Predictions of a model fitted to DFT for possibly hypothetical materials (not first-principles results):

Crystal  Symmetry  Method  v_l [km s⁻¹]
intermetallic Mn2InGa9Ag2  P4/mmm, No. 123  ML-DFT (r2SCAN)  3.90
Hf3Zn5In15Ni12Ir2  P4/mmm  ML-DFT (r2SCAN)  4.36
MgAl5Zn8GaBi5  C2/m  ML-DFT (r2SCAN)  3.32
intermetallic Ca6Sc9Fe20  P2/m, No. 10  ML-DFT (r2SCAN)  4.94